Task: estimate the ML-r2SCAN meta-GGA result for monoclinic BaBeNH3 (No. 9) (for T = 300 K).
Answer: κ_lat without phonon-isotope scattering 3.12 W/(m·K)

Q: What does ML-r2SCAN meta-GGA give for ZrB12 on In2AsP(110)?
A: The interfacial energy is 1.56 J/m^2.